Cr3Sn4N6O (P-4m2) / ML-r2SCAN meta-GGA / phonon free energy at 298 K 35 meV per atom
Mg3SeS2 (C2/c) / ML-r2SCAN+rVV10 / phonon free energy at 298 K -1 meV per atom
HNpF6 (P-1) / ML-r2SCAN meta-GGA / phonon free energy at 298 K 35 meV per atom
LiSiBO4 (I-4) / ML-r2SCAN meta-GGA / phonon free energy at 298 K 97 meV per atom